{"compound": "triclinic NaScGeWO6", "space_group": "#1", "method": "ML-r²SCAN+U", "remark": "without LO-TO splitting", "maximum zone-center phonon frequency (no LO-TO splitting) [cm^-1]": 856}